Estimated by a model fitted to DFT

| Formula | Symmetry | Case | Functional | Remark | Result |
|---|---|---|---|---|---|
| rutile GeO2 | - | germanium-site calcium complexed with germanium-site calcium | surrogate HSE06 hybrid DFT | shallow levels aren't counted | (−3/−2) triple acceptor level below the conduction band 1.64 eV |
| α-Al2O3 | - | oxygen self-interstitial complexed with aluminum-site zinc | ML-HSE06 hybrid DFT | shallow levels aren't counted | (+1/+2) double donor level below the conduction band 7.95 eV |
| β-Si3N4 | - | silicon-site yttrium complexed with nitrogen-site tellurium | ML-HSE06 hybrid DFT | shallow levels aren't counted | (−2/0) transition level below the conduction band 0.66 eV |
| cubic Y2O3 | Ia-3 | B on Y's site next to Ge on Y's site | ML-HSE06 hybrid DFT | shallow levels aren't counted | (+2/+3) triple donor level below the conduction band 5.13 eV |
| monoclinic HfO2 | P21/c | As on O's site next to interstitial Cu | ML-estimated HSE06 hybrid DFT | shallow levels aren't counted | (−2/0) transition level below the conduction band 0.67 eV |